Estimated by a model fitted to DFT

fcc Pd(110) on top of β′-TaRu(101)
functional: ML-estimated r2SCAN+rVV10
work of interfacial separation: 4.71 J m⁻²

film of Al(111) on Sn-terminated 211 MAX-structured Ti₂SnC(0001)
functional: ML-estimated r2SCAN+rVV10
remark: this method has passed no lab check, and failed one on pairs that react
work of separation (WoS): 1.72 J m⁻²

hexagonal Mg(10-10) on top of tetragonal TaAs(001)
functional: ML-estimated r2SCAN+rVV10
work of interfacial separation: 2.74 J m⁻²

face-centered cubic Ni(100) on top of cubic Lu₂Ti₂O₇(110)
functional: ML-estimated r2SCAN+rVV10
remark: this method failed a lab check: work of separation
work of interfacial separation: 1.09 J m⁻²

tetragonal Pb₂ZrTiO₆(100) [perovskite (110)] on top of cubic NaBr(110)
functional: ML-estimated r2SCAN+rVV10
work of interfacial separation: 0.8 J m⁻²

Pnma MoO3(100) on P4/nmm LaCuOSe(100)
functional: ML-estimated r2SCAN+rVV10
work of interfacial separation: 0.65 J m⁻²

hexagonal Nb₃Se₄(11-20) on top of orthorhombic PdSi(101)
functional: ML-estimated r2SCAN+rVV10
work of interfacial separation: 0.96 J m⁻²

fcc Rh(100) on top of tetragonal PbTiO₃(100)
functional: ML-estimated r2SCAN+rVV10
remark: this method failed a lab check: work of separation
work of interfacial separation: 1.82 J m⁻²

orthorhombic Cu₃Ge(001) on top of α-Th(100)
functional: ML-estimated r2SCAN+rVV10
work of interfacial separation: 2.86 J m⁻²

cubic TiC(100) on top of chalcopyrite CuInTe₂(001)
functional: ML-estimated r2SCAN+rVV10
remark: this method failed a lab check: work of separation
work of interfacial separation: 0.97 J m⁻²

Fm-3m Li2Te(111) on Cmc21 Sr2Nb2O7(010)
functional: ML-estimated r2SCAN+rVV10
work of interfacial separation: 0.7 J m⁻²

cubic NiAl(110) on top of tetragonal HfH₂(112)
functional: ML-estimated r2SCAN+rVV10
work of interfacial separation: 2.51 J m⁻²

hexagonal Cr₂AlC(10-10) on top of scheelite-type SrZnF₄(101)
functional: ML-estimated r2SCAN+rVV10
remark: this method failed a lab check: work of separation
work of interfacial separation: 1.04 J m⁻²

rhombohedral Pt₂Te₃(0001) on top of hexagonal Zr₅Ge₃(0001)
functional: ML-estimated r2SCAN+rVV10
work of interfacial separation: 1.93 J m⁻²

fluorite-type NiSi₂(111) on top of tetragonal CsN₃(100)
functional: ML-estimated r2SCAN+rVV10
remark: this method failed a lab check: work of separation
work of interfacial separation: 0.55 J m⁻²

Fm-3m LaS(100) on Fm-3m CaSe(100)
functional: ML-estimated r2SCAN+rVV10
remark: this method failed a lab check: work of separation
work of interfacial separation: 1.31 J m⁻²

film of Pb(111) on V-terminated A15-structured V₃Si(001)
functional: ML-estimated r2SCAN+rVV10
remark: this method has passed no lab check, and failed one on pairs that react
work of separation (WoS): 2.14 J m⁻²

P-6m2 MoP(10-11) on P-6m2 LiPd(10-11)
functional: ML-estimated r2SCAN+rVV10
work of interfacial separation: 2.59 J m⁻²

film of Li(110) on rock salt-structured NaF(110)
functional: ML-estimated r2SCAN+rVV10
remark: this method failed a lab check: a work of adhesion's change between two substrates
work of separation (WoS): 0.81 J m⁻²

Ce(111) on HfO2(001) (tetragonal zirconia structure)
functional: ML-estimated r2SCAN+rVV10
remark: this method failed a lab check: a work of adhesion's change between two substrates
work of separation (WoS): 1.91 J m⁻²

rutile RuO₂(100) on top of hexagonal Nb₂GaC(10-10)
functional: ML-estimated r2SCAN+rVV10
work of interfacial separation: 2.67 J m⁻²

Fm-3m HgF2(111) on C2/c BiO2(111)
functional: ML-estimated r2SCAN+rVV10
work of interfacial separation: 1.26 J m⁻²

tetragonal Cu₂ZnGeS₄(110) on top of pyrochlore Ca₂Ta₂O₇(110)
functional: ML-estimated r2SCAN+rVV10
work of interfacial separation: 0.62 J m⁻²

D022 NbGa₃(112) on top of PbFCl-type NdSF(001)
functional: ML-estimated r2SCAN+rVV10
remark: this method failed a lab check: work of separation
work of interfacial separation: 1.08 J m⁻²